# ML estimates

| compound | symmetry | case | theory | surface energy σ [J/m²] |
|---|---|---|---|---|
| MgRu2Te5 | Cmc2_1 | (021) surface | ML-r2SCAN+rVV10 | 0.80 |
| PdO | R-3m | (0001) surface | ML-r2SCAN | 1.08 |
| Nb3Ni | Pm-3n | (221) surface | ML-r2SCAN | 2.50 |
| Ca5Hf2Ga7Sn12 | Cmcm | (131) surface | ML-r2SCAN | 0.71 |
| Hf12Si | Im-3 | (110) surface | ML-r2SCAN | 2.00 |
| Nb3Ga | Pm-3n | (321) surface | ML-PBEsol | 2.27 |
| Sc5Se4S | Immm | (121) surface | ML-r2SCAN+rVV10 | 0.68 |
| LaY7Ga8O24 | Cm | (001) surface | ML-r2SCAN | 1.46 |
| NaPtF5 | C2/c | (11-1) surface | ML-r2SCAN | 0.29 |
| AgAuS | C2/m | (110) surface | ML-r2SCAN | 0.30 |
| Li2Ag7NbV2O12 | Cmm2 | (111) surface | ML-r2SCAN | 0.57 |
| antifluorite Ir2P | - | (111) surface | ML-r2SCAN | 1.95 |